Surrogate-model predictions for possibly hypothetical materials (not first-principles results).

According to ML-r²SCAN with HSE06 band edges, Rh3Se8 on top of ZnTe(001) (remark: this method failed a lab check) has an electron injection barrier of 1.60 eV.
At the ML-HSE06 + SOC level, CdS1−xSex (x = 0.125)/AlAs grown on AlP(001) (remark: this method failed a lab check) shows a valence band offset ΔE_v (positive if lower in AlAs) of -0.86 eV.
According to ML-DFT (r2SCAN), the silver–magnesium anti-site defect pair in AgMg2GaS4 (space group Pmn21) (charge: 0) has a formation energy of a close antisite pair of 0.49 eV.
According to ML-DFT (r2SCAN), RhSi on c-BN(001) has an interface energy per unit area of 4.24 J m-2.
At the ML-DFT (r2SCAN) level, TlZnN (space group P-62m) shows a predicted band-gap energy of 0.00 eV.
According to an ML model of the study of a defect (r²SCAN, against HSE06's band edges), a hydrogen interstitial in BeGaAsSe (space group R3m) (remark: further charges may be stable) has a formation energy of the defect with the Fermi level at mid-gap, under growth conditions that favour it of 2.08 eV.
According to ML-HSE06 on a learned potential's paths, U(i) diffusion in Rb2UO2Se2 (space group C2/m) (ion charge: 2, path: the easiest) has a migration energy barrier of 1.24 eV.
According to ML-hybrid DFT (HSE06), KAlP (space group P31) has a predicted band-gap energy of 0.67 eV.
At the ML-r²SCAN with HSE06 band edges level, a nitrogen dopant on an oxygen site in cubic magnesium peroxide (remark: further charges may be stable) shows a transition level ε(0/−) measured from the VBM of 3.33 eV.
At the ML-r²SCAN+rVV10 level, LiSbSe (space group C2/c) shows a hole effective mass of 0.33 mₑ.
At the ML-DFT (r2SCAN) level, amorphous As40Sr37In12Sc11 oxide (remark: a learned potential made the glass) shows a predicted bandgap with tail states of 3.58 eV.
According to ML-DFT (r2SCAN), amorphous W63N28In9 (remark: a learned potential made the glass) has a per-atom formation energy of 0.17 eV atom⁻¹.
According to ML-DFT (r2SCAN), CdZn3Se4 (space group P-43m) has an optical permittivity ε_opt of 6.43.
According to ML-hybrid DFT (HSE06), a phosphorus dopant on a sulfur site in RbPt2S3 (space group R-3m) (remark: further charges may be stable) has a transition level ε(0/−) measured from the VBM of 1.27 eV.
At the ML-DFT (r2SCAN) level, dilute-limit As incorporation in nickel (Ni) (space group Fm-3m) shows an enthalpy of solution from the pure element of -0.35 eV.
At the ML-r²SCAN+rVV10 level, the (001) face of Cu4Sn6Te7Se4 (space group I-42m) shows a workfunction of 5.00 eV.
At the ML-DFT (r2SCAN) level, the (01-15) face of Mg2TaB4 (space group R-3m) shows a surface energy per unit area of 1.88 J m-2.
According to ML-HSE06 + SOC, InAs0.5625P0.4375/In0.25Ga0.75Sb on GaAs(110) (remark: this method failed a lab check) has a conduction band offset ΔE_c (positive if lower in InAs0.5625P0.4375) of 0.26 eV.
According to ML-r²SCAN+rVV10, C18H8S6 (space group Imm2) has a low-frequency dielectric constant of 4.41.
At the ML-r²SCAN with HSE06 band edges level, ZrPt3 on top of ZnSe(001) (remark: this method failed a lab check) shows an electron injection barrier of 1.15 eV.
According to ML-r²SCAN with HSE06 band edges, interstitial Al in RbAlO2 (space group Pbca) (in the growth that favours it most) (remark: further charges may be stable) has a formation energy for E_F in the middle of the band gap of 2.69 eV.
At the ML-r²SCAN+U+rVV10 level, CaMgMo2O8 (space group P3m1) shows a modulus of rigidity (G) of 27.3 GPa.
According to ML-PBE0, Ta2Pd2Se2O13 (space group C2) has a predicted band-gap energy of 3.69 eV.
According to ML-DFT (r2SCAN), a neutral nitrogen vacancy in Zr7Ta4Ti14C3N8 (space group C2/m) (N-rich growth conditions) has a formation enthalpy of 4.34 eV.